Estimated by a model fitted to DFT

ML-r2SCAN+rVV10 predicts that Immm Nb3B4(001)/C2/m Sc2Si2O7(010) (remark: this method failed a lab check: work of separation) has an interface separation energy of 1.82 J/m². ML-r2SCAN+rVV10 gives P63/mmc AlTi4N3(0001) on Pm-3m TbZn(110) an interface separation energy of 3.26 J/m². ML-r2SCAN+rVV10 predicts that Pnma MoO3(100)/C2/c BiO2(100) has an interface separation energy of 0.24 J/m².